Machine-learning estimates, not calculations

{"compound": "HfO2", "space_group": "Pca21", "system": "Na on Hf's site next to interstitial F", "method": "surrogate HSE06", "remark": "shallow levels aren't counted", "(2−/4−) transition level above the valence band [eV]": 2.22}
{"compound": "monoclinic Ga₂O₃", "system": "Fe–P complex (Fe_Ga–P_Ga)", "method": "ML-predicted HSE06", "remark": "shallow levels aren't counted", "(+/−) transition level above the valence band [eV]": 4.1}
{"compound": "zinc-blende GaP", "system": "Nb–Re complex (Nb_Ga–Re_Ga)", "method": "ML-HSE06", "remark": "shallow levels aren't counted", "(3+/2+) triple donor level above the valence band [eV]": 0.07}
{"compound": "c-Si", "system": "Ag–O complex (Ag_Si–Oᵢ)", "method": "ML-predicted HSE06", "remark": "shallow levels aren't counted", "(+/0) donor level above the valence band [eV]": 0.3}
{"compound": "4H-SiC", "space_group": "P63mc", "system": "In on Si's site next to P on C's site", "method": "ML-predicted HSE06", "remark": "shallow levels aren't counted", "(+/0) donor level above the valence band [eV]": 0.06}
{"compound": "C", "space_group": "#227", "system": "S–Cr complex (S_C–Crᵢ)", "method": "ML-estimated HSE06", "remark": "shallow levels aren't counted", "(3+/2+) triple donor level above the valence band [eV]": 0.39}
{"compound": "theta-Al₂O₃", "system": "C–Li complex (Cᵢ–Liᵢ)", "method": "ML-predicted HSE06", "remark": "shallow levels aren't counted", "(0/−) acceptor level above the valence band [eV]": 4.37}
{"compound": "wurtzite AlN", "space_group": "P63mc", "system": "Cl on N's site next to Se on N's site", "method": "surrogate HSE06", "remark": "shallow levels aren't counted", "(3+/2+) triple donor level above the valence band [eV]": 4.18}
{"compound": "wurtzite GaN", "system": "C–Na complex (C_N–Naᵢ)", "method": "surrogate HSE06", "remark": "shallow levels aren't counted", "(+/0) donor level above the valence band [eV]": 0.33}